Surrogate-model predictions

{"formula": "monoclinic ZrO2", "sg": "P21/c", "case": "complex of Ba in place of one Zr atom and Ta on the Zr site", "xc": "ML-estimated HSE06", "remark": "shallow levels aren't counted", "transition level above valence band (-1/-2) [eV]": 4.94}
{"formula": "β-Ga2O3", "case": "Zn-on-Ga substitution immediately neighbouring an extra F atom between lattice sites", "xc": "ML-predicted HSE06", "remark": "shallow levels aren't counted", "location of ε(0/-1) above the valence band edge [eV]": 1.33}
{"formula": "wurtzite GaN", "case": "W on Ga's site next to a vacancy of Ga", "xc": "ML-estimated HSE06", "remark": "shallow levels aren't counted", "-1/-2 thermodynamic level (from VBM) [eV]": 3.02}
{"formula": "α-Al2O3", "case": "Cu_i defect and Zr at a site normally held by Al on neighbouring sites", "xc": "ML-HSE06", "remark": "shallow levels aren't counted", "+4/+3 thermodynamic level (from VBM) [eV]": 0.38}
{"formula": "bixbyite In2O3", "sg": "Ia-3", "case": "C_O-Li_i complex", "xc": "ML-predicted HSE06", "remark": "shallow levels aren't counted", "ε(+7/+5) referenced to the valence band edge [eV]": 1.1}
{"formula": "baddeleyite-type HfO2", "case": "substitutional Ba on the Hf sublattice beside substitutional Ag on the Hf sublattice", "xc": "estimated HSE06", "remark": "shallow levels aren't counted", "E(-4/-5) − E_VBM [eV]": 2.81}
{"formula": "ZB GaAs", "case": "Na on Ga's site next to Se on As's site", "xc": "ML-HSE06", "remark": "shallow levels aren't counted", "position of the 0/-1 level above the VBM [eV]": 0.07}
{"formula": "silicon", "case": "Ge_Si-V_Si pair", "xc": "ML-estimated HSE06", "remark": "shallow levels aren't counted", "+1/0 level relative to the VBM [eV]": 0.21}
{"formula": "Hf0.5Zr0.5O2 in hafnia's polar orthorhombic form, with Hf and Zr in alternate (001) planes", "case": "Ca replacing a Hf atom next to interstitial O", "xc": "ML-HSE06", "remark": "shallow levels aren't counted", "(+2/0) level measured from the valence band maximum [eV]": 0.87}
{"formula": "4H-SiC", "case": "Ag on the Si site next to interstitial H", "xc": "ML-predicted HSE06", "remark": "shallow levels aren't counted", "transition level for +1/0 relative to the VBM [eV]": 0.25}
{"formula": "wurtzite AlN", "case": "Si_Al substitutional defect immediately neighbouring the Na-on-Al substitution", "xc": "estimated HSE06", "remark": "shallow levels aren't counted", "ε(0/-1) − E_V [eV]": 1.32}
{"formula": "cassiterite (SnO2)", "case": "Cu in place of one Sn atom paired with N on the O site", "xc": "ML-HSE06", "remark": "shallow levels aren't counted", "energy of the -1/-2 transition above the valence band top [eV]": 2.3}
{"formula": "zircon, ZrSiO4", "case": "La in place of one Zr atom next to interstitial Mn", "xc": "ML-estimated HSE06", "remark": "shallow levels aren't counted", "ε(+3/+2) referenced to the valence band edge [eV]": 1.38}
{"formula": "alpha-quartz SiO2", "sg": "P3221", "case": "As on Si's site next to interstitial Cu", "xc": "estimated HSE06", "remark": "shallow levels aren't counted", "position of the +1/0 level above the VBM [eV]": 3.1}